Estimated by a model fitted to DFT

crystal & method & remark & W$_{sep}$ [J m⁻²] \\
\hline
P6/mmm SrAg5(11-21) on Pmc21 AlGaN2(100) [wurtzite (11-20)] & surrogate r2SCAN+rVV10 & this method failed a lab check: work of separation & 1.42 \\
film of copper gallium diselenide (110) [I$\bar{4}$2d] on zinc silicon arsenide (110) [I$\bar{4}$2d] & surrogate r2SCAN+rVV10 & - & 1.42 \\